Surrogate-model predictions

Crystal & Space group & System & Functional & Result \\
\hline
monoclinic HfO2 & P21/c & Na on Hf's site next to P on O's site & ML-estimated HSE06 & association energy for Na_{Hf}^{3-} + P_{O}^{1+} -> (Na_{Hf}-P_{O})^{2-} (> 0 is attractive) 1.63 eV \\
2H-MoS2 & P63/mmc & I on S's site next to interstitial Ni & surrogate HSE06 & association energy for I_{S}^{1+} + Ni_{i}^{1+} -> (I_{S}-Ni_{i})^{2+} (> 0 is attractive) -0.58 eV \\
zinc-blende CdTe & F-43m & O–Ag complex (O_{i}–Ag_{Cd}) & ML-HSE06 & association energy for Ag_{Cd}^{1-} + O_{i}^{0} -> (Ag_{Cd}-O_{i})^{1-} (> 0 is attractive) 0.05 eV \\
zinc-blende GaAs & F-43m & Li–Li complex (Li_{i}–Li_{Ga}) & ML-estimated HSE06 & association energy for Li_{Ga}^{2-} + Li_{i}^{1+} -> (Li_{Ga}-Li_{i})^{1-} (> 0 is attractive) 0.97 eV \\
h-BN & P63/mmc & Co–W complex (Co_{i}–W_{B}) & ML-estimated HSE06 & association energy for Fermi energy at mid-gap (> 0 is attractive) 0.16 eV \\
low quartz (SiO2) & - & Li–F complex (Li_{i}–F_{i}) & estimated HSE06 & association energy for F_{i}^{0} + Li_{i}^{1+} -> (F_{i}-Li_{i})^{1+} (> 0 is attractive) 0.21 eV \\
wurtzite GaN & P63mc & Hf on Ga's site next to interstitial Fe & ML-estimated HSE06 & association energy for neutral pair from neutral constituents (> 0 is attractive) 0.27 eV \\
diamond cubic Si & Fd-3m & H–Zr complex (H_{i}–Zr_{Si}) & surrogate HSE06 & association energy for neutral pair from neutral constituents (> 0 is attractive) 0.38 eV \\
ordered Hf0.5Zr0.5O2 & Pc & Na–C complex (NaZr–CHf), ordered alloy structure & estimated HSE06 & association energy for C_{Hf}^{0} + Na_{Zr}^{3-} -> (C_{Hf}-Na_{Zr})^{3-} (> 0 is attractive) 1.03 eV \\
baddeleyite (ZrO2) & - & P–Mg complex (PO–MgZr) & ML-estimated HSE06 & association energy for Fermi energy at the conduction band edge (> 0 is attractive) -0.23 eV \\
ZnGaInO4 & P2/m & Ta–F complex (TaZn–FO), ordered alloy structure & estimated HSE06 & association energy for Fermi energy at mid-gap (> 0 is attractive) -1.02 eV \\
CaF2 & Fm-3m & Te on F's site next to interstitial Na & surrogate HSE06 & association energy for Te_{F}^{1-} + Na_{i}^{1+} -> (Te_{F}-Na_{i})^{0} (> 0 is attractive) 0.95 eV \\
β-Si3N4 & P63/m & Zn–Li complex (ZnSi–LiSi) & estimated HSE06 & association energy for Li_{Si}^{1+} + Zn_{Si}^{0} -> (Li_{Si}-Zn_{Si})^{1+} (> 0 is attractive) 1.35 eV \\
Ge-I & - & K–N complex (K_{i}–N_{Ge}) & ML-estimated HSE06 & association energy for N_{Ge}^{1-} + K_{i}^{1+} -> (N_{Ge}-K_{i})^{0} (> 0 is attractive) 1.01 eV \\
α-Al2O3 & - & Sn–Si complex (SnAl–SiAl) & estimated HSE06 & association energy for Si_{Al}^{3-} + Sn_{Al}^{1-} -> (Si_{Al}-Sn_{Al})^{4-} (> 0 is attractive) 0.44 eV \\
4H-SiC & P63mc & Li–Fe complex (Li_{i}–Fe_{i}) & ML-HSE06 & association energy for neutral pair from neutral constituents (> 0 is attractive) 0.7 eV \\